# Values estimated by a neural network for known or invented materials (not simulated directly)

ML-r2SCAN+U run on Na3MnIn3O8 in R-3m finished: effective mass of electrons = 1.17 m0